Machine-learning estimates, not calculations

Crystal & Symmetry & System & Functional & Result \\
\hline
tetragonal SrTiO3 & - & 1NN complex of the Cu_i defect with the Cd-on-Sr substitution & estimated HSE06 & binding energy (positive if they attract) (Cd_Sr(0) + Cu_i(+3) → Cd_Sr–Cu_i(+3)) 0.49 eV \\
polar orthorhombic HfO2 & - & Ca_Hf-Zr_Hf complex & ML-predicted HSE06 & binding energy (positive if they attract) (Ca_Hf(0) + Zr_Hf(0) + h⁺ → Ca_Hf–Zr_Hf(+1)) 0.26 eV \\
sinoite (Si2N2O) & - & nearest-neighbor pair of a vacant oxygen site and lutetium at a silicon site & ML-predicted HSE06 & complex binding energy for total charge +1 3.83 eV \\
InGaZnO4 & P2/m & first-neighbour pair formed by the Mn-on-Zn substitution and the Na_Zn substitutional defect, an ordered alloy & ML-HSE06 & binding energy associated with Mn_Zn(+1) + Na_Zn(-1) → Mn_Zn–Na_Zn(0) 0.58 eV \\